A fitted model's guesses (not calculations).

| Compound | Symmetry | Theory | Ratio of absorption cross-section to particle volume for a small sphere suspended in water at wavelengths of 700 to 1350 nm [μm²/μm³] |
|---|---|---|---|
| cubic Hg₂PaAl | Fm-3m | ML-DFT-r2SCAN | 3.9 |